Formula  Symmetry  System  Functional  Work function φ [eV]
HfNb₄Bi₄  I4/m, no. 87  (101) surface  ML-GGA-PBEsol  4.3
Ba₂Au₄In₃Sb  P4̄m2, no. 115  (100) surface  ML-r²SCAN  3.6
HfTi₃  P6₃/mmc, no. 194  (0001) surface  ML-r²SCAN  4.5
K₄HS  Pm, no. 6  (101̄) surface  ML-r²SCAN  2.0
CaAg₂Y  Pnma, no. 62  (211) surface  ML-r²SCAN  3.2
GaSnIr₂W₂  Fm3̄m, no. 225  (210) surface  ML-r²SCAN  4.6
In2RuNi3  P63/mmc  (21-30) surface  ML-r²SCAN  4.3
Al3AuMg  Imma  (100) surface  ML-r²SCAN  4.1
Ta₆AuCo  Pm3̄, no. 200  (210) surface  ML-GGA-PBEsol  4.3
La₃Pd₄In₇  C2/m, no. 12  (001) surface  ML-r2SCAN+rVV10  4.0
ScCo6Ge4  R-3m  (10-11) surface  ML-r²SCAN  3.9
Nb₃Te₂  P6₃/mmc, no. 194  (213̄0) surface  ML-r2SCAN+rVV10  4.1